Estimated by a model fitted to DFT

Crystal & Space group & System & Functional & Migration barrier [eV] \\
\hline
cubic SiC (carborundum) & F-43m & carbon-vacancy-assisted migration of carbon-site hafnium, 3C, q = +4 & ML-DFT-r2SCAN & 5.76 \\